# A fitted model's guesses for real and hypothetical materials (not calculations)

ScP on InAs(110) was studied in ML-r2SCAN with HSE06 band edges (remark: this method failed a lab check), where its electron barrier equals -0.40 eV.
single-layer BiOBr supported on Sc(10-10) was studied in ML-r2SCAN+rVV10, where its unrelaxed work of separation equals 2.23 J/m².